formula	symmetry	method	E_form [eV/atom]
Ge2B2As4O13	Pba2, No. 32	ML-DFT-HSE06	-1.6
Cu3SrO6H6F2	P-3m1, No. 164	ML-r2SCAN+U	-1.5
yttrium indium bismuth telluride (YInBiTe)	Amm2, No. 38	ML-r2SCAN+rVV10	-0.8
Sc4Fe8NiB7C4	I4/mmm	ML-DFT-r2SCAN	-0.4
CuCo2Al3 intermetallic	P-3m1, No. 164	ML-DFT-r2SCAN	-0.4
Ni3Sb2Ge2	C2/m	ML-DFT-r2SCAN	-0.1
K3VSe4	P-43m	ML-r2SCAN+rVV10	-1.2
YNbCo intermetallic	P4/nbm, No. 125	ML-DFT-r2SCAN	0.0